Surrogate-model predictions

formula  method  remark  work of separation [J/m²]
body-centered cubic W(111)/tetragonal TiAl$_{3}$(101)  ML-predicted r2SCAN+rVV10  -  4.6
hexagonal Ho(10-10)/tetragonal BaZrN$_{2}$(001)  ML-predicted r2SCAN+rVV10  this method failed a lab check: work of separation  1.3
monoclinic Nb$_{2}$O$_{5}$(100)/rhombohedral ZnPdF$_{6}$(0001)  ML-predicted r2SCAN+rVV10  -  0.4
B2 PrCd(100)/anti-ThCr2Si2-type Gd$_{2}$BiO$_{2}$(001)  ML-predicted r2SCAN+rVV10  -  2.9
cubic SrPd$_{2}$(100)/cubic Xe(100)  ML-predicted r2SCAN+rVV10  this method failed a lab check: work of separation  0.3
rhombohedral Ni$_{3}$S$_{2}$(10-11)/orthorhombic Au$_{2}$O$_{3}$(110)  ML-predicted r2SCAN+rVV10  this method failed a lab check: work of separation  2.3
Pm-3m ScRh3(110) on R-3m Sr3V2O8(01-12)  ML-predicted r2SCAN+rVV10  this method failed a lab check: work of separation  1.5
hexagonal Nb$_{3}$S$_{4}$(10-10)/CrSi2-type TaGe$_{2}$(10-10)  ML-predicted r2SCAN+rVV10  -  2.3
γ-Mg$_{2}$GeO$_{4}$(111)/rhombohedral ZrCl$_{2}$(0001)  ML-predicted r2SCAN+rVV10  -  0.3
R-3m KTbS2(10-14) on Fd-3m Ge(110)  ML-predicted r2SCAN+rVV10  -  0.6
P4/mmm K2PdCl4(001) on R-3c AlF3(01-12)  ML-predicted r2SCAN+rVV10  -  0.2
tetragonal Mo$_{5}$Si$_{3}$(100)/tetragonal AuI(001)  ML-predicted r2SCAN+rVV10  this method failed a lab check: work of separation  1.3